Output of a DFT surrogate for materials that may not exist.

With ML-HSE, we obtain for BaNaPdTaO6 (F-43m) an electronic dielectric constant of 6.19.
Calculations on Cd2SbN3 (C2/c) with ML-r²SCAN yield a r2SCAN electronic dielectric constant of 8.7.